ZrRh$_{3}$(100) [Pm-3m] on MoTe$_{2}$(0001) [P6$_{3}$/mmc]
functional: ML-r2SCAN+rVV10 with HSE06 band edges
remark: this method failed a lab check
n-type Schottky barrier height: 0.44 eV

Cu$_{3}$Au(100) [Pm-3m] on GeTe(100) [Fm-3m]
functional: ML-r2SCAN+rVV10 with HSE06 band edges
remark: this method failed a lab check
n-type Schottky barrier height: 0.31 eV

LiPd(10-11) [P-6m2] on GaP(110) [F-43m]
functional: ML-r2SCAN+rVV10 with HSE06 band edges
remark: this method failed a lab check
n-type Schottky barrier height: 1.26 eV

RhSi(100) [P2$_{1}$3] on BaZrO$_{3}$(100) [Pm-3m]
functional: ML-r2SCAN+rVV10 with HSE06 band edges
remark: this method failed a lab check
n-type Schottky barrier height: 1.40 eV

Sc$_{3}$InN(111) [Pm-3m] on CdS(110) [F-43m]
functional: ML-r2SCAN+rVV10 with HSE06 band edges
remark: this method failed a lab check
n-type Schottky barrier height: -0.14 eV

Y$_{2}$C(0001) [R-3m] on Si(111) [Fd-3m]
functional: ML-r2SCAN+rVV10 with HSE06 band edges
remark: this method failed a lab check
n-type Schottky barrier height: 0.41 eV

InBi(102) [P4/nmm] on InGaN$_{2}$(010) [Pmc2$_{1}$] [wurtzite (10-10)]
functional: ML-r2SCAN+rVV10 with HSE06 band edges
remark: this method failed a lab check
n-type Schottky barrier height: 0.13 eV

TiN(100) [Fm-3m] on Bi$_{2}$O$_{2}$Te(103) [I4/mmm]
functional: ML-r2SCAN+rVV10 with HSE06 band edges
remark: this method failed a lab check
n-type Schottky barrier height: -0.60 eV